Source of all values: a machine-learned model estimating the named method's output, not calculations or measurements. Some random noise has been added.

The vacancy-dopant cluster binding energy (amount by which the neutral cluster lies below all its isolated neutral parts) obtained with ML-hybrid DFT (HSE06) for a vacancy whose nearest neighbours include two Ga and one S in silicon-I is 5.58 eV.
The relaxed separation energy per unit area for a film of Ru(0001) on Si3N4(10-10) (β-silicon nitride structure) with fluorine impurities at 9.1e14 cm⁻² at the interface (remark: this method failed its lab check), according to ML-r²SCAN+rVV10, is 1.8 J m⁻².
The ML-r²SCAN+rVV10 prediction for the interfacial work of separation of an overlayer of Cr(110) on LaOBr(001) (matlockite structure) with boron at an areal density of 11.6 nm^-2 at the buried interface (remark: this method failed a lab check: a work of adhesion's change between two substrates) is about 0.28 J m⁻².
For reference, the ML-hybrid DFT (HSE06) cumulative binding energy for a single Se2Sb2V defect in Ge (remark: all defects neutral) is about 7.27 eV.
The ML-hybrid DFT (HSE06) binding energy (positive if they attract) (between neutral defects) for a vacancy of N next to interstitial Nb in wurtzite AlN (P63mc) is 3.6 eV.
Method: ML-hybrid DFT (HSE06); property: binding energy (positive if they attract) (between neutral defects); structure: a vacancy of Si next to Mn on Si's site in diamond cubic Si (Fd-3m); value: 2.0 eV.
Turning to the Se(O)–Zn(i) complex in zircon-type HfSiO4, the ML-hybrid DFT (HSE06) E_bind (isolated defects minus complex) for neutral defects amounts to 0.2 eV.
With the ML-hybrid DFT (HSE06) functional, the association energy for neutral pair from neutral constituents (positive means attraction) for an arsenic atom occupying a boron lattice site neighboring lithium in an interstitial position (As$_{\mathrm{B}}$–Li$_{\mathrm{i}}$) in h-boron nitride works out to 2.6 eV.
The ML-hybrid DFT (HSE06) value of the binding energy (neutral defects, energy released on pairing) for a pair made of a tin substitutional on aluminum and the lithium interstitial in AlAs (aluminum arsenide) is about 0.7 eV.
For the relaxed separation work of a layer of TiN(001) on a substrate of YTaO4(010) (M′-fergusonite structure) with 8.7 sulfur atoms per square nanometre sandwiched between them (remark: this method failed a lab check: a work of adhesion's change between two substrates), ML-r²SCAN+rVV10 yields 0.3 J m⁻².
Turning to one nickel atom in an interstitial position at the interface that Ge(110) forms with HfAl3 (remark: an idealized interface), the ML-DFT (r2SCAN) interface segregation energy amounts to -2.60 eV.
For SiO2(111) (α-cristobalite structure) covered first with hydrogen at 4.8 atoms per nm² and then with Ag(111) (remark: not checked against measurements), we find the ML-DFT (r2SCAN) relaxed work of separation (cost per unit area of detaching the film, with the impurity on the more favourable face) to be about 0.3 J m⁻².
Our ML-hybrid DFT (HSE06) estimate of the pair stabilization energy (energy saved by combining two neutral defects into a neutral complex) for the carbon-on-Se substitution adjacent to bismuth at a site normally held by Se in monolayer MoSe2 is 0.5 eV.
